Formula; Space group; System; Theory; Remark; Result
Re3Pb on amorphous ZrO2; -; -; ML-DFT-r2SCAN; "a learned potential made the glass; this method failed a lab check"; effective work function 4.45 eV
Ag (111)/1L-PtS2 junction; -; -; ML-r2SCAN+rVV10; -; unrelaxed work of separation 0.89 J/m²
orthorhombic magnesium thallium silicide (Mg2Tl3Si); Pmc2_1; -; ML-DFT-r2SCAN; -; predicted band gap 0.00 eV
trigonal Ti3CoSn3Te6Pt20 (10-11); P3m1; -; ML-RPBE; -; adsorption energy of H by RPBE -0.31 eV
triclinic potassium iron oxide (K4FeO3); P-1; -; ML-DFT-HSE06; -; electronic permittivity 2.88
amorphous Cu73La24Hf3 oxide; -; -; ML-r2SCAN+rVV10; a learned potential made the glass; Young's modulus 76 GPa
amorphous W0.74Ti0.24Si0.02O2.74; -; -; ML-r2SCAN with HSE06's shift; "a learned potential made the glass; this method failed a lab check"; predicted Tauc gap 4.02 eV
P-62m TaN(10-10) on Pnma Ca2GeO4(101); -; -; ML-r2SCAN+rVV10 with HSE06 band edges; this method failed a lab check; electron barrier 0.59 eV
interface between Ti3Rh5 and AlGaAs2 (001); -; -; ML-DFT-r2SCAN; -; interface energy 0.87 J/m²
amorphous As21Sb23Ge28Se20Te8; -; -; ML-r2SCAN+D3; a learned potential made the glass; predicted gap without tail states 1.12 eV
cubic ordered AlSb0.25As0.75; P-43m; C-for-Sb substitution; ML-r2SCAN+rVV10 with HSE06 band edges; further charges may be stable; transition level above valence band (0/-1) 0.06 eV
TbDy2Pt; Pnma; (110) surface; ML-DFT-r2SCAN; -; work function 3.32 eV
orthorhombic NbSOF7 (100); Pnma; -; ML-r2SCAN+rVV10; -; ionization energy 9.47 eV
CuMg(SO4)2; P21/c; -; ML-DFT-HSE06; -; predicted band gap 4.03 eV
tetragonal magnesium gallium telluride (MgGa2Te4); I-4; Te self-interstitial; ML-r2SCAN+rVV10 with HSE06 band edges; further charges may be stable; transition level above valence band (+1/0) 0.53 eV
amorphous Hf43W31P26 oxynitride with 14% N; -; -; ML-r2SCAN+rVV10; a learned potential made the glass; Young's modulus 81 GPa
Mg3InSb3; Fddd; -; ML-DFT-r2SCAN; -; formation energy -0.30 eV/atom
trigonal Mg-Au-Ga compound MgAuGa2; P-3m1; -; ML-DFT-r2SCAN; -; phonon-limited resistivity at 300 K 11.0 μΩ cm
TiC (100)/1L-PdSe2 junction; -; -; ML-r2SCAN+rVV10 with HSE06 band edges; this method failed a lab check; electron barrier 0.93 eV
trigonal Sc8NiP2Pd; P-3; -; ML-DFT-r2SCAN; -; formation energy -0.79 eV/atom
Al0.125Ga0.875As0.8125P0.1875/Ga0.25Al0.75P heterostructure on a (110) GaP substrate; -; -; ML-HSE06+SOC; this method failed a lab check; electron barrier from the first layer into the second -0.22 eV
amorphous Er2Si2O7 on In2AsP; -; -; ML-r2SCAN with hybrid band edges; "a learned potential made the glass; this method failed a lab check; 4f levels left out"; electron barrier 3.72 eV
amorphous Al12Sb10Se11Te67; -; -; ML-r2SCAN+rVV10; a learned potential made the glass; density 5.35 g/cm³
AlP0.6875As0.3125/AlSb0.4375As0.5625 heterostructure on a (110) GaP substrate; -; -; ML-HSE06+SOC; this method failed a lab check; electron barrier from the first layer into the second -0.20 eV
monoclinic magnesium lutetium aluminum oxide (Mg2LuAlO5); P2_1; -; ML-DFT-HSE06; -; predicted band gap 5.42 eV
interface between ScRh3 and 3C-SiC (001); -; -; ML-DFT-r2SCAN; -; interface energy 1.06 J/m²
orthorhombic MgSiTe3; Pbca; H interstitial; an ML model of the study of a defect (r2SCAN, against HSE06's band edges); further charges may be stable; defect's formation energy in mid-gap, under the growth that favours it 1.52 eV
orthorhombic Ge7HfO16; Immm; temperature: 300; ML-DFT-r2SCAN; -; mean lattice thermal conductivity with one isotope of each element at 300 K by the Boltzmann equation in r2SCAN 22.2 W/(m K)
monoclinic Hf2SnGeF16; P2; -; ML-r2SCAN+rVV10; without LO-TO splitting; highest zone-center phonon frequency 732 cm-1
Hf; P63/mmc; dilute Ni solute; ML-DFT-r2SCAN; -; heat of solution from its element 0.69 eV
orthorhombic Y-Au-Zn compound YAu2Zn5; Immm; -; ML-DFT-r2SCAN; -; predicted band gap 0.00 eV
clinosafflorite (CoAs2); -; H interstitial; ML-DFT-HSE06; further charges may be stable; transition level above valence band (+1/0) 0.37 eV